Machine-learning estimates, not calculations

LaOCl(001) with a Cu(100) overlayer by estimated r²SCAN+rVV10 (remark: this method failed a lab check: work of separation) → ideal work of separation (W_sep) 0.49 J/m²